Surrogate-model predictions

We ran surrogate r²SCAN+rVV10 on the molybdenum(110)/baddeleyite-structured zirconia(001) interface (remark: this method failed a lab check: a work of adhesion's change between two substrates) and found that its separation work is 2.23 J/m².

When LaNi2(111) on top of YGe(001) is calculated with surrogate r²SCAN+rVV10, the ideal work of separation (W_sep) is 1.91 J/m².

When magnesium germanium phosphide (001) on top of thallium bromide (100) is calculated with surrogate r²SCAN+rVV10, the ideal work of separation (W_sep) is 0.42 J/m².

When SrHg(100) on top of magnesium oxide (100) is calculated with surrogate r²SCAN+rVV10 (remark: this method failed a lab check: work of separation), the ideal work of separation (W_sep) is 0.48 J/m².

We ran surrogate r²SCAN+rVV10 on VIr3(110) on top of chromium disilicide (10-10) (remark: this method failed a lab check: work of separation) and found that its ideal work of separation (W_sep) is 5.19 J/m².

When Fm-3m Rh(100) on P63/mcm Hf5Ge3(0001) is calculated with surrogate r²SCAN+rVV10, the ideal work of separation (W_sep) is 5.44 J/m².

When pentamolybdenum trisilicide (110) on top of trigonal silica(01-11) is calculated with surrogate r²SCAN+rVV10 (remark: this method failed a lab check: work of separation), the ideal work of separation (W_sep) is 2.07 J/m².

We ran surrogate r²SCAN+rVV10 on P42/mnm TaO2(100) on Imm2 Cu2GeTe3(010) and found that its ideal work of separation (W_sep) is 0.28 J/m².

When Zr5Al3C(10-11) on top of SrAs(10-10) is calculated with surrogate r²SCAN+rVV10 (remark: this method failed a lab check: work of separation), the ideal work of separation (W_sep) is 2.1 J/m².

When CuAu(101) on Ta2C(01−12) (anti-CdI2 structure) is calculated with surrogate r²SCAN+rVV10 (remark: this method has passed no lab check, and failed one on pairs that react), the separation work is 3.34 J/m².

When the rhenium(0001)/hafnium monosilicide (210) interface is calculated with surrogate r²SCAN+rVV10 (remark: this method has passed no lab check, and failed one on pairs that react), the separation work is 4.3 J/m².

When silver cobalt oxide (10-10) on top of zinc tin phosphide (101) is calculated with surrogate r²SCAN+rVV10, the ideal work of separation (W_sep) is 1.05 J/m².